Estimates, from a fitted model

Columns: ML-estimated ΔH_f [eV/atom]; ML-estimated melting point T_m [kelvins]
SeCl2 -0.34, 349
BiI3Br8 -0.34, 435
Ga2Pd3Se9 -0.42, 966
Ti2MnBe -0.18, 1509
ErPt -1.2, 2210
osmium tribromide -0.36, 644
NaAlS2 -1.5, 1269
thallium(III) arsenate -1.2, 1050